## amorphous 69.4SnO2·15.6Ga2O3·15SiO2
ML-r2SCAN with HSE06's shift results
remark: a learned potential made the glass; this method failed a lab check
predicted Tauc band gap: 2.68 eV

## Al6 Ge3 Mn4 Ni5 O24 [C2/m]
ML-r²SCAN results
ΔE_f: -2.27 eV atom⁻¹